# ML estimates for known or invented materials (not first-principles results)

At the ML-DFT-r2SCAN level, Ti2AlN (space group P4/mmm) shows a compression modulus of 168 GPa.